Task: estimate the ML-r2SCANh result for Hg₄Ca₃BaO₈ [Pmc2₁, orthorhombic].
Answer: static ε_r 10.6

Q: What does ML-r2SCAN give for Ga₆In₂Na₂GeTe₁₂ [P2₁, monoclinic]?
A: The static ε_r is 14.6.

Q: What does ML-r2SCAN give for CdBeS2 [Cm]?
A: The static ε_r is 8.8.

Q: What does ML-HSE06 give for Lu₄Li₃Na₃O₉ [P2₁/m, monoclinic]?
A: The static ε_r is 14.4.

Q: What does ML-r2SCAN give for Al27As25N2 [P1]?
A: The static ε_r is 11.0.

Task: estimate the ML-r2SCAN+U, with HSE06's ε∞ result for Th2Mg4Ti3SiO14 [P21/m].
Answer: static ε_r 18.6

Task: estimate the ML-PBEsol+U result for Si₂CoMnO₆ [R3̄, rhombohedral].
Answer: static ε_r 9.5

Q: What does ML-r2SCAN and HSE06 give for FeP₂S₄ [P4₂/mbc, tetragonal]?
A: The static ε_r is 8.2.

Q: What does ML-HSEsol give for BeCd₃Te₄ [I4̄2m, tetragonal]?
A: The static ε_r is 9.9.

Q: What does ML-r2SCAN+U and HSE06 give for MnSrAs₄O₁₂ [C2/c, monoclinic]?
A: The static ε_r is 7.8.

Task: estimate the ML-r2SCAN+rVV10 and HSE06 result for AlAg₃P₂ [Ibam, orthorhombic].
Answer: static ε_r 15.2

Q: What does ML-r2SCANh give for BeGaAlO4 [R-3]?
A: The static ε_r is 6.6.

Task: estimate the ML-r2SCAN and r2SCAN+rVV10 result for ordered SnSe₀.₅S₀.₅ [R3m, rhombohedral].
Answer: static ε_r 22.8

Task: estimate the ML-r2SCAN result for MgCaK₄H₈ [I4/mmm, tetragonal].
Answer: static ε_r 7.7

Q: What does ML-r2SCAN and r2SCAN+rVV10 give for Mn₃AsBr₃ [Pm3̄m, cubic]?
A: The static ε_r is 14.4.

Q: What does ML-r2SCAN give for BiAgCa₂Se₄ [Fmm2, orthorhombic]?
A: The static ε_r is 44.8.

Task: estimate the ML-r2SCANh result for Ba₃SiGe₉Te₂O₂₇ [P6̄c2, hexagonal].
Answer: static ε_r 11.1

Q: What does ML-r2SCAN give for TaCu₃Te₂Se₂ [Cmm2, orthorhombic]?
A: The static ε_r is 7.9.

Task: estimate the ML-r2SCAN and HSE06 result for NiGeB₂O₆ [R3̄, rhombohedral].
Answer: static ε_r 8.2

Task: estimate the ML-r2SCAN+U, with HSE06's ε∞ result for WP₄O₁₂ [C2/m, monoclinic].
Answer: static ε_r 6.21

Task: estimate the ML-r2SCAN and HSE06 result for K₃LaC₃O₉ [Ama2, orthorhombic].
Answer: static ε_r 7.5

Task: estimate the ML-r2SCAN and r2SCAN+rVV10 result for Zn3Cd2In2Se8 [P-1].
Answer: static ε_r 10.0

Q: What does ML-r2SCAN give for Ni₂SrO₃ [Immm, orthorhombic]?
A: The static ε_r is 16.5.

Task: estimate the ML-r2SCAN result for LaSc3(BO3)4 [R32].
Answer: static ε_r 15.1

Q: What does ML-r2SCAN give for YLaSiS₅ [C2/c, monoclinic]?
A: The static ε_r is 14.8.

Task: estimate the ML-r2SCANh result for C₁₁H₁₁CuNO₇ [P1̄, triclinic].
Answer: static ε_r 4.40

Task: estimate the ML-r2SCANh result for La2CdO4 [Fd-3m].
Answer: static ε_r 17.0

Q: What does ML-r2SCAN+U+rVV10 and HSE06 give for Na3MoCl6 [P-31c]?
A: The static ε_r is 4.94.

Task: estimate the ML-r2SCAN result for BaRh4Se8 [C2/m].
Answer: static ε_r 23.0

Q: What does ML-r2SCAN and r2SCAN+rVV10 give for NbTaSr₆As₆O₂ [Pnma, orthorhombic]?
A: The static ε_r is 12.4.

Task: estimate the ML-r2SCAN and r2SCAN+rVV10 result for C₂SeO₇ [Pmn2₁, orthorhombic].
Answer: static ε_r 5.06

Task: estimate the ML-HSE06 result for BaTi₃O₇ (barium trititanate) [Cc, monoclinic].
Answer: static ε_r 42.4